Predictions of a model fitted to DFT for materials that may not exist

When NbPtSi on AlN(10-10) is calculated with ML-r2SCAN with HSE06 band edges (remark: this method failed a lab check), the electron barrier is 2.71 eV.
We ran ML-r2SCAN with HSE06 band edges on a film of Hf2Cu on BAs(001) (remark: this method failed a lab check) and found that its electron barrier is 0.98 eV.